Surrogate-model predictions

| Crystal | Method | Remark | Work of separation [J/m2] |
|---|---|---|---|
| SbI3(01-12) covered by Bi4Se3(0001) | ML-r2SCAN+rVV10 | this method failed a lab check: work of separation | 0.24 |
| Ti2N(210) covered by NdHg(111) | ML-r2SCAN+rVV10 | - | 2.52 |
| Os(0001) covered by K(100) | ML-r2SCAN+rVV10 | - | 1.15 |
| CaTi2O4(010) covered by Mo2N(001) | ML-r2SCAN+rVV10 | - | 2.3 |
| MgSb2O6(001) covered by ScVO4(110) | ML-r2SCAN+rVV10 | - | 1.17 |
| R-3m Ti5Al2C3(0001) on Pnma BaCO3(001) | ML-r2SCAN+rVV10 | this method failed a lab check: work of separation | 0.94 |
| KI(100) covered by Li2ZrF6(20-21) | ML-r2SCAN+rVV10 | - | 0.17 |
| Ti(10-11) covered by ScB12(110) | ML-r2SCAN+rVV10 | - | 5.67 |
| BaZnF4(010) covered by NbP(101) | ML-r2SCAN+rVV10 | this method failed a lab check: work of separation | 0.69 |
| P4/mmm NbIr(101) on Im-3m Li(111) | ML-r2SCAN+rVV10 | - | 2.23 |
| Pt5Se4(001) covered by LaZn5(0001) | ML-r2SCAN+rVV10 | - | 1.94 |
| TaNi3(010) covered by BaPd(010) | ML-r2SCAN+rVV10 | - | 2.42 |
| Nb(110)/Ta3N5(110) | ML-r2SCAN+rVV10 | this method failed its lab check | 2.96 |
| P4132 Mo3Al2C(100) on Fm-3m K2PtCl6(100) | ML-r2SCAN+rVV10 | this method failed a lab check: work of separation | 1.22 |
| Immm Nb3B4(001) on Pa-3 MgSe2(110) | ML-r2SCAN+rVV10 | this method failed a lab check: work of separation | 3 |
| NbAs(001) covered by CrSb(10-10) | ML-r2SCAN+rVV10 | - | 2.88 |